Estimated by a model fitted to DFT

| Formula | Space group | Case | Method | Remark | Result |
|---|---|---|---|---|---|
| monoclinic hafnium oxide | - | defect pair of substitutional Te on the O site and a vanadium interstitial defect | estimated hybrid DFT (HSE06) | - | binding energy (positive if they attract) (Te_O(+2) + vanadium_i(+3) → Te_O–vanadium_i(+5)) -0.65 eV |
| zirconia (ZrO₂) | P4₂/nmc | diffusion of the Cl_O-V_O complex, tetragonal, q=+3 | surrogate DFT (r2SCAN) | - | migration barrier 2.02 eV |
| theta-Al2O3 | C2/m | In on Al's site next to interstitial H | estimated hybrid DFT (HSE06) | shallow levels aren't counted | transition level above valence band (+1/-1) 4.21 eV |
| 4H-silicon carbide | P6₃mc | B_C–Ge_C complex | surrogate hybrid DFT (HSE06) | - | binding energy (positive if they attract) (Fermi level at the valence band's top) 1.04 eV |